Approximate values from a learned model for known or invented materials.

With ML-r²SCAN, we obtain for InSrLiF6 (space group P-31c, #163) a CBM effective mass of 0.68 m_e.

With ML-r²SCAN, we obtain for Al2O3 covered by largely disordered La3Ir, interfacial oxygen 2 nm⁻² (remark: a learned potential made the glass) an unrelaxed W_sep of 3.52 J m⁻².